Machine-learning estimates, not calculations

ML-predicted r2SCAN+rVV10 predicts that P63/mmc NiSb(0001) on C2/m Sc2Si2O7(110) (remark: this method failed a lab check: work of separation) has an interfacial work of separation of 1.5 J m⁻². ML-predicted r2SCAN+rVV10 gives β-NaFeO2-structured LiGaO2(100) covered by Sr(111) (remark: this method failed a lab check: a work of adhesion's change between two substrates) an interfacial work of separation of 2.3 J m⁻². ML-predicted r2SCAN+rVV10 predicts that BaZnO2(01-12) covered by Cr3C2(001) (remark: this method failed a lab check: work of separation) has an interfacial work of separation of 2.1 J m⁻². ML-predicted r2SCAN+rVV10 predicts that TiO2(112) [I41/amd] covered by SrMg2As2(0001) has an interfacial work of separation of 0.8 J m⁻². ML-predicted r2SCAN+rVV10 predicts that F-43m VFeSb(110) on P-3m1 CaCd2Sb2(0001) has an interfacial work of separation of 1.6 J m⁻². ML-predicted r2SCAN+rVV10 gives C2/m Ni3Sn4(100) on Cmcm Y3Ge4(001) an interfacial work of separation of 2.6 J m⁻². ML-predicted r2SCAN+rVV10 predicts that ScN(100) covered by Ru(0001) (remark: this method failed a lab check: work of separation) has an interfacial work of separation of 2.2 J m⁻². ML-predicted r2SCAN+rVV10 gives KI(100) covered by Ca2Al2O5(010) an interfacial work of separation of 0.5 J m⁻². ML-predicted r2SCAN+rVV10 gives Ti-ended Mn5Si3-structured Ti5Si3(0001) covered by Mg(0001) (remark: this method has passed no lab check, and failed one on pairs that react) an interfacial work of separation of 1.8 J m⁻². ML-predicted r2SCAN+rVV10 predicts that SrTe(100) covered by Ti(0001) (remark: this method failed a lab check: work of separation) has an interfacial work of separation of 1.1 J m⁻². ML-predicted r2SCAN+rVV10 predicts that Pt2Si(101) covered by Mo2C(101) has an interfacial work of separation of 3.4 J m⁻². ML-predicted r2SCAN+rVV10 gives KAlF4(001) covered by Cs2PtCl6(110) an interfacial work of separation of 0.1 J m⁻². ML-predicted r2SCAN+rVV10 predicts that Ta3N5(001) covered by Mg(10-10) (remark: this method failed a lab check: work of separation) has an interfacial work of separation of 2 J m⁻². ML-predicted r2SCAN+rVV10 gives Ca(001) on SiO2(101) (α-cristobalite structure) (remark: this method failed a lab check: a work of adhesion's change between two substrates) an interfacial work of separation of 0.6 J m⁻². ML-predicted r2SCAN+rVV10 predicts that LaGa2(0001) covered by ScRh3(111) has an interfacial work of separation of 3.5 J m⁻². ML-predicted r2SCAN+rVV10 gives Pmn21 WTe2(001) on P4/mmm TaRu(110) an interfacial work of separation of 1.6 J m⁻².